Surrogate-model predictions

Within ML-HSE06 hybrid DFT, the K_i–Ga_N center in wurtzite AlN in P6_3mc, #186 (remark: shallow levels aren't counted) is found to have a transition level above valence band (+4/+3) of 0.58 eV.

The Fe_i–Y_Hf center in ordered Hf0.5Zr0.5O2 in Pc, #7 (compositionally ordered alloy) was studied in ML-HSE06 hybrid DFT (remark: shallow levels aren't counted), where its transition level above valence band (+2/+1) equals 2.02 eV.

The H_i–Ti_Ga center in wurtzite GaN in P6_3mc, #186 was studied in ML-predicted HSE06 hybrid DFT, where its binding energy (positive if they attract) (Ti_Ga(+1) + H_i(+1) → Ti_Ga–H_i(+2)) equals -0.26 eV.

Within ML-estimated HSE06 hybrid DFT, S on O's site next to interstitial Ni in β-Ga2O3 in C2/m (remark: shallow levels aren't counted) is found to have a transition level above valence band (+6/+4) of 0.64 eV.